Calculated results with some random noise added

When the Sr-Sr pair (Sr_La–Sr_La) in rhombohedral LaAlO₃ is calculated with approximate HSE06 hybrid DFT, the binding energy (Sr_La⁰ + Sr_La⁰ ⇌ (Sr_La-Sr_La)⁰, positive if bound) is 0.22 eV.
We ran approximate HSE06 hybrid DFT on the F-vacancy pair (F_O–Va_O) in monoclinic ZrO₂ and found that its binding energy (neutral defects, positive if bound) is 0.55 eV.
We ran approximate HSE06 hybrid DFT on the As-Zn pair (As_N–Zn_Ga) in wurtzite GaN (remark: As_N–Zn_Ga(+3) can rearrange into a lower defect; As_N–Zn_Ga can rearrange into a lower defect) and found that its binding energy (As_N⁺ + Zn_Ga⁰ + 2 h⁺ ⇌ (As_N-Zn_Ga)³⁺, positive if bound) is 1.41 eV.
When C on N's site next to Mg on Si's site in β-Si3N4 (P63/m) is calculated with approximate HSE06 hybrid DFT (remark: C_N–Mg_Si(+3) can rearrange into a lower defect; C_N–Mg_Si can rearrange into a lower defect), the binding energy (C_N⁺ + Mg_Si⁰ + 2 h⁺ ⇌ (C_N-Mg_Si)³⁺, positive if bound) is 1.67 eV.
When Sn migration by the vacancy mechanism in InP (F-43m) (zinc-blende, on In's site, paired with a vacancy of In, charge -2) is calculated with approximate r2SCAN meta-GGA, the ΔEm for 3D migration is 1.75 eV.
We ran approximate HSE06 hybrid DFT on the Al-Sc pair (Al_Mg–Sc_Mg) in MgO (Fm3̄m, no. 225) (remark: at or just beyond a band edge in HSE06) and found that its (+/0) donor level above the valence band is 6.65 eV.
When the Pt-O pair (Pt_Si–Oᵢ) in diamond cubic Si is calculated with approximate HSE06 hybrid DFT, the (0/−) acceptor level above the valence band is 0.75 eV.
We ran approximate HSE06 hybrid DFT on the F-O pair (F_O–Oᵢ) in hexagonal La₂O₃ (remark: the host may rearrange around F_O–O_i(0); a level of F_O(0) may be missing) and found that its binding energy (neutral defects, positive if bound) is 1.9 eV.